ML estimates for possibly hypothetical materials:

Q: What does ML-HSE06 hybrid DFT give for Tl2NaHgF6 (P21/c)?
A: The predicted minimum direct band gap is 3.08 eV.

Q: What does ML-r2SCAN meta-GGA give for Ag3As5Au2 (C2/c)?
A: The universal anisotropy is 2.21.

Task: estimate the ML-r²SCAN+rVV10 result for Cs2AsS5 (P-1).
Answer: magnetic moment 0.000 Bohr magnetons per atom

Task: estimate the ML-r²SCAN+U and HSE06 result for Li2V(SO4)F3 (P-1).
Answer: wavenumber of the highest-lying longitudinal polar phonon 1271 cm^-1

Task: estimate the ML-r²SCAN+U result for Sr7Cr2Ga2Ag4F7 (P4/mmm).
Answer: N(EF) 0.141 per eV per atom

Task: estimate the ML-r2SCAN meta-GGA result for ScCoGa2 (Cmcm).
Answer: elastic modulus c13 103 GPa

Task: estimate the ML-r²SCAN+rVV10 shifted to the HSE06 gap result for Cs3CuS2 (P6122).
Answer: index of refraction n for 589 nm light 1.99

Q: What does ML-r²SCAN+rVV10 give for Ga8Sn2AsP3Se2 (P-4m2) (at 300 K)?
A: The lattice contribution to the thermal diffusivity is 7.7 mm²/s.

Task: estimate the ML-r2SCAN meta-GGA result for Tl2NaAl3Pb3O12 (P3).
Answer: predicted minimum direct band gap 2.38 eV

Q: What does ML-r2SCAN meta-GGA give for CePd2Sn4 (Cmcm)?
A: The transverse sound velocity is 1.97 km s⁻¹.

Q: What does ML-r2SCAN meta-GGA give for V3Ir5PdS13 (I212121)?
A: The ωp,max is 1.34 eV.

Q: What does ML-r²SCAN+rVV10 give for CuCrS4 (C2/m)?
A: The ωp,max is 2.03 eV.

Task: estimate the ML-r2SCAN meta-GGA result for Sb2O5 (Pnma) (at 300 K).
Answer: lattice contribution to the thermal diffusivity 4.9 mm²/s

Task: estimate the ML-r2SCAN meta-GGA result for Ce3ScAlV6S9 (P63).
Answer: hydrostatic bulk modulus 80 GPa

Task: estimate the ML-r2SCAN meta-GGA result for PtScAuIn (F-43m).
Answer: ε″ (interband, 0.5 eV) 80

Task: estimate the ML-r²SCAN shifted to the HSE06 gap result for BaCaTaSbO7 (Cmcm).
Answer: refractive index n in the crystallographic c direction at λ = 589 nm 1.98